Approximate values from a learned model for possibly hypothetical materials (not simulated directly)

* cubic GaP(110) on α-Cr₂O₃(011̄2), fit 2: ML-r2SCAN+rVV10 with HSE06 band edges valence band offset E_v(GaP) − E_v(Cr₂O₃) 1.87 eV
* F-43m NbFeSb(100) on P63/mmc SrAgP(10-10): ML-r2SCAN+rVV10 with HSE06 band edges valence band offset E_v(NbFeSb) − E_v(SrAgP) -0.74 eV
* cubic LaN(100) on hexagonal WSe₂(0001): ML-r2SCAN+rVV10 with HSE06 band edges valence band offset E_v(LaN) − E_v(WSe₂) 0.74 eV
* PbFCl-type BaHBr(001) on orthorhombic SrCO₃(101): ML-r2SCAN+rVV10 with HSE06 band edges valence band offset E_v(BaHBr) − E_v(SrCO₃) 1.28 eV
* hexagonal InN(112̄0) on ilmenite-type CaSnO₃(101̄4): ML-r2SCAN+rVV10 with HSE06 band edges valence band offset E_v(InN) − E_v(CaSnO₃) 2.04 eV
* tetragonal BiOI(001) on cubic ZnAl₂O₄(100), fit 2: ML-r2SCAN+rVV10 with HSE06 band edges valence band offset E_v(BiOI) − E_v(ZnAl₂O₄) 1.65 eV
* rhombohedral MgAl₂Se₄(0001) on trigonal SrMg₂Sb₂(0001): ML-r2SCAN+rVV10 with HSE06 band edges valence band offset E_v(MgAl₂Se₄) − E_v(SrMg₂Sb₂) -1.69 eV
* cubic PbSe(111) on cubic PtP₂(100): ML-r2SCAN+rVV10 with HSE06 band edges valence band offset E_v(PbSe) − E_v(PtP₂) 0.77 eV